Surrogate-model predictions

m-HfO2, Ni_{i}-Y_{Hf} pair
functional: estimated hybrid DFT (HSE06)
binding energy ((Y_{Hf}–Ni_{i}) (q = +2) from Y_{Hf} (q = -1) + Ni_{i} (q = +3), isolated defects minus complex): 0.94 eV

SiC (F-43m), Sn migration by the vacancy mechanism, 3C, on Si's site, paired with a vacancy of Si, charge +4
functional: estimated DFT (r2SCAN)
migration barrier: 6.36 eV